Calculated results with some random noise added

When substitutional Ti on the Al site immediately neighbouring a single Si atom replacing Al in α-Al2O3 (R-3c) is calculated with approximate HSE06, the thermodynamic -1/-2 level above the valence band is 6.82 eV. We ran approximate HSE06 on a complex of Hf on the La site and an O_i interstitial in hexagonal La2O3 and found that its +2/+1 charge-state transition energy above the VBM is 0.6 eV. When a complex of Si substituting for Hf and Y on the Hf site in monoclinic HfO2 is calculated with approximate HSE06 (remark: some electrons of Si_Hf–Y_Hf(-2) may be the host's own; some electrons of Si_Hf–Y_Hf(-3) may be the host's own), the thermodynamic charge transition level (-2/-3) from the valence band is 5.08 eV. When calcium at a zirconium site next to substitutional lanthanum on the zirconium sublattice in monoclinic ZrO2 is calculated with approximate HSE06 (remark: the host may rearrange around Ca_Zr–La_Zr(0); the host may rearrange around Ca_Zr–La_Zr(-1)), the (0/-1) level measured from the valence band maximum is 0.72 eV. When interstitial copper in α-quartz SiO2 is calculated with approximate HSE06, the position of the +2/+1 level above the VBM is 1.52 eV. When the Hf_Al-Si_Al complex in wurtzite AlN is calculated with approximate HSE06 (remark: the host may rearrange around Hf_Al–Si_Al(-2)), the -1/-2 ionization level above the VBM is 4.99 eV. We ran approximate HSE06 on one Hf atom in place of a host Ga atom as a nearest neighbour of an empty O lattice site in beta-Ga2O3 (remark: Hf_Ga–v_O(+3) has rearranged away from the named sites) and found that its +3/+1 level, VBM-referenced is 2.53 eV. We ran approximate HSE06 on a missing As atom in zinc-blende GaAs (remark: v_As can rearrange into a lower defect) and found that its transition level above valence band (+1/-1) is 0.64 eV. We ran approximate HSE06 on substitutional Si on the Hf sublattice next to W substituting for Hf in HfZrO4 (Pc) (an ordered alloy) (remark: some electrons of Si_Hf–W_Hf(-3) may be the host's own) and found that its -1/-3 level relative to the VBM is 5.04 eV. When a complex of one H atom in an interstitial position and N substituting for O at nearest-neighbour separation in hafnon, HfSiO4 is calculated with approximate HSE06 (remark: N_O–H_i(-2) is lower with its parts further apart), the 0/-2 charge-state transition energy above the VBM is 5.78 eV. We ran approximate HSE06 on a nearest-neighbor pair of Zn substituting for Si and P on the Si site in silicon (remark: at or just beyond a band edge in HSE06) and found that its location of ε(+1/0) above the valence band edge is 0.14 eV. When the Zn vacancy in sphalerite ZnSe is calculated with approximate HSE06 (remark: the host may rearrange around v_Zn(+1)), the +1/0 level relative to the VBM is 0.73 eV.